ML-r²SCAN+U gives Cs₃SrCo₂O₆ in P6₃mc (T = 300 K) a frequency below which heat is carried (90%) of 165 cm-1.
ML-DFT (r2SCAN) gives CeNi₆GeGa₃ in P6̄m2 a sunlight absorbed by an opaque piece of 40.1 %.